Estimates, from a fitted model

# ML-estimated bandgap [electron volts]; ML-estimated volume per atom [Å³]; ML-estimated ΔH_f [eV per atom]; ML-estimated rigidity modulus [GPa]
Ge<sub>0.06</sub>Pb<sub>0.94</sub>Te = 0.30, 32.9, -0.35, 23
SrGeSnO<sub>5</sub> = 4.3, 13.48, -2.40, 49
Na<sub>3</sub>SbS<sub>3.99</sub>Te<sub>0.01</sub> = 2.8, 23.4, -0.93, 9
La3W4O16F = 4.1, 14.01, -2.90, 39
Rb<sub>0.94</sub>Cs<sub>0.06</sub>YS<sub>2</sub> = 4.0, 27.3, -2.16, 29
AgP3Sn2 [C2/c] = 0.77, 23.3, -0.09, 30
SbOBr = 3.0, 22.5, -1.13, 15
Nd<sub>2</sub>Nb<sub>2</sub>O<sub>7</sub>Cl<sub>2</sub> = 3.7, 15.00, -3.20, 46
Rb<sub>4</sub>FeBr<sub>6</sub> = 3.1, 35.5, -1.69, 7.0
Tl2Sn3CoS8 [Fd-3m] = 1.4, 24.1, -0.53, 18
Ag<sub>0.1</sub>Pb<sub>0.9</sub>O = 2.3, 18.96, -1.06, 18
KSr<sub>2</sub>Nb<sub>3</sub>O<sub>10</sub> = 3.4, 14.22, -3.05, 58
Ta<sub>2</sub>Na<sub>3</sub>CuS<sub>12</sub> = 1.8, 22.5, -0.85, 12
La<sub>2</sub>Nd<sub>2</sub>Sb<sub>2</sub>Se<sub>6</sub>S<sub>3</sub> = 1.1, 25.7, -1.60, 28
Sn<sub>0.34</sub>Ge<sub>0.66</sub>Se [No. 62] = 1.0, 24.3, -0.35, 18
Y<sub>2</sub>ZnMnS<sub>6</sub> = 2.0, 20.8, -1.66, 31
CdWS<sub>4</sub> = 2.2, 23.5, -0.54, 14
Rb2PtH6 = 4.4, 16.98, -0.37, 7.6
Sr<sub>0.3</sub>Ge<sub>0.7</sub>F<sub>2</sub> = 5.2, 16.11, -2.82, 16
RbNb<sub>3</sub>Co<sub>2</sub>O<sub>10</sub> = 2.3, 13.79, -2.43, 44
VZn2BiS0.1O5.9 = 2.6, 13.13, -1.88, 32
K0.38In0.8Sn0.62Se2 = 1.7, 29.1, -0.69, 13
GaSb<sub>0.9</sub>As<sub>0.1</sub> = 0.65, 27.9, -0.23, 34
HoFe0.7Cr0.3O3 = 1.9, 11.30, -2.95, 80